According to ML-r2SCAN+rVV10, orthorhombic hafnium diarsenide (HfAs2) (space group Pnma, no. 62) has a modulus of rigidity of 82 GPa.
According to ML-vdW-DF-cx, tetragonal Na3Ga9B5P14 (space group P4/mmm, no. 123) has a predicted band gap of 0.00 eV.
According to ML-r2SCAN with HSE06 band edges, the Zr2Ni/BP(001) interface (remark: this method failed a lab check) has an E_c − E_F at the interface of 0.92 eV.
According to ML-r2SCAN, amorphous Co82B8Hf10 (remark: a learned potential made the glass) has a mass density of 9.77 g/cm³.
At the ML-r2SCAN level, LaSb on amorphous SiO2 (remark: a learned potential made the glass) shows a work of separation W_sep without relaxation of 1.31 J/m2.
According to ML-r2SCAN+U and HSE06, monoclinic HgZnNi2F8 (space group C2/m, no. 12) has a static dielectric constant of 6.8.
According to ML-r2SCAN+rVV10 with HSE06 band edges, a Mg substitutional on Sc (Mg_Sc) in orthorhombic ScSbTe3 (space group Pnma, no. 62) (remark: further charges may be stable) has an ε(-/0) − E_v of 0.00 eV.
At the ML-r2SCAN+rVV10 with HSE06 band edges level, I41md NbP(001) on R-3c GaBO3(10-14) (remark: this method failed a lab check) shows an E_c − E_F at the interface of 1.90 eV.
According to ML-r2SCAN with HSE06 band edges, a Hg-on-Ca antisite (Hg_Ca) in trigonal CaHg2As2 (space group P-3m1, no. 164) (remark: further charges may be stable) has an ε(-/0) − E_v of 0.29 eV.
According to ML-r2SCAN, tetragonal NbCu3Zn2 (space group P4/mmm, no. 123) has a plasma frequency of 6.62 eV.
At the ML-DD-RSH-CAM with spin-orbit coupling level, monoclinic MgSiAsP (space group Cc, no. 9) shows a predicted band gap of 2.01 eV.
According to ML-HSE06 with spin–orbit coupling, the In0.125Al0.1875Ga0.6875N–Ga0.625Al0.375N heterointerface (substrate: GaN(0001)) (remark: this method failed a lab check) has an electron barrier from In0.125Al0.1875Ga0.6875N into Al0.375Ga0.625N of 0.58 eV.
At the ML-r2SCAN+rVV10 with HSE06 band edges level, the AlGaAs2(001) (P-4m2) [zincblende (100)]/ZnSe(110) (F-43m) heterojunction shows a hole barrier from AlGaAs2 into ZnSe of 0.72 eV.
At the ML-r2SCAN level, an amorphous SiO2/HfO2 gate stack with 75% Tb–25% V oxide dipole layer (remark: a learned potential made the glass; this method failed a lab check; the HfO2 is largely crystalline) shows a gate threshold voltage shift of -0.314 V.
At the ML-r2SCAN level, Y3Os on a-HfO2 (remark: a learned potential made the glass) shows a work of separation W_sep without relaxation of 3.33 J/m2.
At the ML-r2SCAN+rVV10 level, amorphous Te50Ti50 oxynitride with 55% N (remark: a learned potential made the glass) shows an elastic modulus (E) of 76 GPa.
At the ML-r2SCAN level, La4PtSe3 (space group P2/c) shows a modulus of rigidity of 29.8 GPa.
At the ML-r2SCAN+rVV10 level, amorphous 60WO3–40HfO2 (mol%) (remark: a learned potential made the glass) shows a formation energy per atom (E_form) of -2.73 eV/atom.
According to ML-r2SCAN with HSE06's shift, a-Hf0.71Si0.29O0.8N0.8 (remark: a learned potential made the glass; this method failed a lab check) has a predicted Tauc band gap of 3.58 eV.
According to ML-r2SCAN, the (110) surface of Li3SrTa4O12 (space group Im-3) has a surface energy per unit area of 1.32 J/m2.
At the ML-r2SCAN, without spin-orbit coupling, over all directions level, orthorhombic Zn2GaPN4 (space group Pmn2_1, no. 31) shows an electron band mass of 0.29 mₑ.
At the ML-r2SCAN level, hexagonal Nb4AuGeC2 (space group P-6m2, no. 187) shows a modulus of rigidity of 83 GPa.
At the ML-r2SCAN on a learned potential's paths level, O diffusion via vacancies in tetragonal lead tellurite (PbTeO3) (space group P4mm, no. 99) (ion charge: -2, path: the easiest) shows an activation energy for migration of 0.40 eV.
At the ML-r2SCAN level, AcAgSrF6 (space group P42nm) shows an optical permittivity ε_opt of 2.27.